Surrogate-model predictions (not first-principles results).

ML-DFT-HSE06 run on a-Sr0.43Al0.23Si0.23Sc0.11O0.79N0.407 (remark: a learned potential made the glass) finished: estimated electronic gap counting tail states = 3.42 eV
ML-r2SCAN+D3 run on amorphous Ge37As23S40 (remark: a learned potential made the glass) finished: estimated E_g excluding tail states = 1.54 eV
ML-r2SCAN+D3 run on amorphous Ga19Sb3Te59Se19 (remark: a learned potential made the glass) finished: estimated E_g excluding tail states = 1.00 eV
ML-DFT-HSE06 run on a-Si0.6Ti0.3Ta0.1O1.675N0.25 (remark: a learned potential made the glass) finished: estimated electronic gap counting tail states = 3.53 eV